{"compound": "MgCrRhS4", "space_group": "Imma", "system": "(011) surface", "method": "ML-r²SCAN", "surface energy per unit area [J/m²]": 1.02}
{"compound": "InTb3S (100)", "space_group": "#62", "method": "ML-r²SCAN", "surface energy per unit area [J/m²]": 1.08}
{"compound": "Ni3Li2B12 (301)", "space_group": "#131", "method": "ML-r²SCAN", "surface energy per unit area [J/m²]": 1.79}
{"compound": "HfY15O24 (001)", "space_group": "#5", "method": "ML-r²SCAN", "surface energy per unit area [J/m²]": 1.18}
{"compound": "Al2GaZn4Cu3Li10Si10 (131)", "space_group": "#21", "method": "ML-r²SCAN", "surface energy per unit area [J/m²]": 0.92}
{"compound": "TaHfC2 (100)", "space_group": "#123", "method": "ML-r²SCAN", "surface energy per unit area [J/m²]": 2.39}
{"compound": "Li14Sr7Cs6Sb6P3 (01-12)", "space_group": "#160", "method": "ML-r2SCAN+rVV10", "surface energy per unit area [J/m²]": 0.39}
{"compound": "Rh2BeO4 (100)", "space_group": "#227", "method": "ML-r²SCAN", "surface energy per unit area [J/m²]": 1.74}
{"compound": "Na3ThSe7", "space_group": "Imm2", "system": "(101) surface", "method": "ML-r2SCAN+rVV10", "surface energy per unit area [J/m²]": 0.38}
{"compound": "LaMg8Zn4", "space_group": "I4/mmm", "system": "(210) surface", "method": "ML-r²SCAN", "surface energy per unit area [J/m²]": 0.98}
{"compound": "InMgSbTe (11-26)", "space_group": "#160", "method": "ML-r²SCAN", "surface energy per unit area [J/m²]": 0.52}
{"compound": "WV2TiO10 (010)", "space_group": "#7", "method": "ML-r2SCAN+rVV10", "surface energy per unit area [J/m²]": 0.82}
{"compound": "YSm2LiTe5 (001)", "space_group": "#13", "method": "ML-r²SCAN", "surface energy per unit area [J/m²]": 0.37}
{"compound": "Zr2O (10-11)", "space_group": "#194", "method": "ML-r2SCAN+rVV10", "surface energy per unit area [J/m²]": 2.05}
{"compound": "InSc6Sb (321)", "space_group": "#200", "method": "ML-r²SCAN", "surface energy per unit area [J/m²]": 1.23}
{"compound": "Fe3Ga3Si2", "space_group": "P1", "system": "(001) surface", "method": "ML-r²SCAN", "surface energy per unit area [J/m²]": 1.35}